Machine-learning estimates, not calculations

According to estimated HSE06, Na on Al's site next to interstitial O in wurtzite AlN (P63mc) has a binding energy of the complex for Na_{Al}^{+} + O_{i}^{+} → (Na_{Al}-O_{i})^{2+} (positive if bound) of 1.25 eV. According to surrogate HSE06, As on Si's site next to S on C's site in 4H-SiC (P63mc) (remark: shallow levels aren't counted) has an E(+/2+) - E_VBM of 1.52 eV. According to ML-estimated HSE06, Hf on Zr's site next to Lu on Zr's site in monoclinic ZrO2 (P21/c) has a binding energy of the complex for Hf_{Zr}^{0} + Lu_{Zr}^{-} → (Hf_{Zr}-Lu_{Zr})^{-} (positive if bound) of 0 eV. At the ML-HSE06 level, the complex formed by a C-for-O substitution and a Zr-for-Ti substitution in anatase titania (remark: shallow levels aren't counted) shows an E(2-/+) - E_VBM of 3.28 eV. At the ML-predicted HSE06 level, the complex formed by a Lu-for-Hf substitution and the Ni interstitial in hafnium orthosilicate (HfSiO4) (I4_1/amd) (remark: shallow levels aren't counted) shows an E(0/+) - E_VBM of 2.93 eV. According to ML-predicted HSE06, the complex formed by a Se-for-O substitution and a Sr-for-Hf substitution in ferroelectric orthorhombic hafnium dioxide has a binding energy of the complex for n-type limit, EF = Ec (positive if bound) of 0.14 eV. At the ML-HSE06 level, the complex formed by a P-for-O substitution and a Ti-for-Al substitution in θ-aluminium oxide (C2/m) (remark: shallow levels aren't counted) shows an E(2-/-) - E_VBM of 6.35 eV. At the estimated HSE06 level, Pd on Si's site next to interstitial O in zinc-blende SiGe (F-43m) (an ordered alloy) shows a binding energy of the complex for Pd_{Si}^{2-} + O_{i}^{0} → (Pd_{Si}-O_{i})^{2-} (positive if bound) of 0.29 eV. At the estimated r²SCAN level, Sr migration by the vacancy mechanism in GeO2 (P42/mnm) (rutile, on Ge's site, paired with a vacancy of Ge, charge -6) shows a migration barrier of 2.66 eV. According to ML-HSE06, Sc on Si's site next to interstitial O in alpha-quartz SiO2 (P3221) (remark: shallow levels aren't counted) has an E_CBM - E(+/2+) of 7.34 eV. At the estimated HSE06 level, interstitial H next to interstitial Ni in diamond cubic Si (Fd-3m) shows a binding energy of the complex for neutral defects (positive if bound) of 0.45 eV. According to ML-r²SCAN, Si diffusing interstitially in hexagonal lanthanum(III) oxide (charge state +2) has a migration barrier of 1.64 eV. According to estimated HSE06, Au on Ge's site next to Re on Ge's site in diamond-cubic Ge (Fd-3m) (remark: shallow levels aren't counted) has an E(0/+) - E_VBM of 0.34 eV. At the ML-estimated HSE06 level, the complex formed by a La-for-Ga substitution and an O vacancy in β-gallia (C2/m) shows a binding energy of the complex for La_{Ga}^{0} + V_{O}^{0} → (La_{Ga}-V_{O})^{0} (positive if bound) of 0.28 eV. At the ML-HSE06 level, the complex formed by the Fe interstitial and the H interstitial in wurtzite beryllia (P6_3mc) (remark: shallow levels aren't counted) shows an E(2+/3+) - E_VBM of 2.7 eV. According to ML-HSE06, Si on N's site next to Sn on Si's site in β-Si3N4 (P63/m) has a binding energy of the complex for Si_{N}^{-} + Sn_{Si}^{0} → (Si_{N}-Sn_{Si})^{-} (positive if bound) of 1.93 eV.